Estimates, from a fitted model

Columns: ML-estimated band gap [eV]; ML-estimated coefficient of thermal conductivity [W/m·K]; ML-estimated volume per atom [Å³]; ML-estimated bulk modulus [GPa]
Mg3Sb1.07Bi0.93: 0.19 1.3 27 42.2
Cd0.9Ca0.1S: 2.56 3.5 25 58
Ba2Mg(LaO3)2: 5.03 1.9 16.3 101
RbLu7S11: 2.21 2.1 25 62
SrAlNO3F2: 4.29 2.1 12.5 58
CeOSbS2 [P4/nmm]: 0.89 1.0 21 71
Ba0.4Sr0.6AlO2F4: 4.03 1.7 13.9 47.4
Sc0.3In0.7F3: 7.04 3.1 14.9 39.1
Y0.03O1.97Sn: 3.95 58 11.9 208
SrPr1.9In0.1O4: 4.50 1.6 16.0 110
Dy3HO4: 4.40 3.2 13.1 137
Mo2SBr1.97Cl0.03: 1.67 1.5 24 28.1
LiBiSe2: 0.21 0.8 24 40.4
Rb2Al2SiS6: 4.01 1.0 26 19.9
SrMg2As2: 1.69 5.8 25 48.6
FeCl2.9I0.1O9: 2.97 2.2 14.6 23.3